# Values estimated by a neural network for possibly hypothetical materials (not calculations)

ML-r2SCAN run on Ag4Zn (Pnma, #62) finished: bulk modulus B_0 = 104 GPa